Surrogate-model predictions

monoclinic HfO2 (P21/c), W on Hf's site next to interstitial Cr | ML-HSE06 | association energy (energy cost of separating the pair) for Fermi energy at the conduction band edge: 0.6 eV
α-Al2O3 (R-3c, No. 167), Li_Al-N_O associate | estimated HSE06 | association energy (energy cost of separating the pair) for neutral pair from neutral constituents: 2.42 eV